| formula | symmetry | theory | surface energy [J/m²] |
|---|---|---|---|
| (111)-oriented Ge5Rh3Ta24 surface | Im-3, No. 204 | ML-DFT (r2SCAN) | 2.55 |
| (10-14)-oriented LaNaZn surface | P63/mmc, No. 194 | ML-DFT (r2SCAN) | 0.56 |